Machine-learning estimates, not calculations

{"formula": "hexagonal BN", "case": "Nb_B-V_N pair", "xc": "surrogate HSE06", "remark": "shallow levels aren't counted", "+2/+1 level, VBM-referenced [eV]": 1.02}
{"formula": "BeO", "case": "Hf on Be moving with a neighbouring V_Be [-2], wurtzite", "xc": "surrogate HSE06", "migration barrier [eV]": 2.4}
{"formula": "α-quartz SiO2", "case": "first-neighbour pair formed by a single N atom replacing O and the Sr_Si substitutional defect", "xc": "ML-predicted HSE06", "remark": "shallow levels aren't counted", "depth of the 0/-1 level below the CBM [eV]": 4.71}
{"formula": "2H-AlN", "case": "Ta on the Al site beside a Ga atom occupying an Al site", "xc": "ML-estimated HSE06", "fixed-charge binding energy (q = +1) [eV]": 0.03}
{"formula": "β-Ga2O3", "case": "nearest-neighbour pair of La substituting for Ga and C at a site normally held by O", "xc": "ML-predicted HSE06", "remark": "shallow levels aren't counted", "transition level for 0/-1 relative to the VBM [eV]": 3.75}
{"formula": "rock-salt MgO", "case": "substitutional Li on the Mg site next to K occupying one Mg site", "xc": "surrogate HSE06", "energy gain upon K_Mg(0) + Li_Mg(-1) → K_Mg–Li_Mg(-1) [eV]": 0.69}
{"formula": "bixbyite In2O3", "case": "Br-on-O substitution directly beside the Nb_In substitutional defect", "xc": "ML-HSE06", "remark": "shallow levels aren't counted", "transition level above valence band (+3/+1) [eV]": 2.56}
{"formula": "monoclinic HfO2", "case": "Be_Hf-O_i pair", "xc": "ML-HSE06", "binding energy (positive if they attract) (between neutral defects) [eV]": 1.93}
{"formula": "silicon", "case": "Fe_i-N_i pair", "xc": "surrogate HSE06", "charge-neutral pair binding energy [eV]": 1.46}
{"formula": "hafnon, HfSiO4", "case": "Mo_Si-S_O pair", "xc": "estimated HSE06", "remark": "shallow levels aren't counted", "-1/-2 level relative to the VBM [eV]": 6.34}
{"formula": "HfZrO4", "sg": "Pc", "case": "Ti_Hf-Na_i pair, an ordered alloy", "xc": "estimated HSE06", "association energy for Ti_Hf(0) + Na_i(+1) → Ti_Hf–Na_i(+1) [eV]": 0.35}
{"formula": "fluorite CeO2", "case": "Te_O-F_i pair", "xc": "ML-HSE06", "remark": "shallow levels aren't counted", "+5/+3 ionization level above the VBM [eV]": 0.92}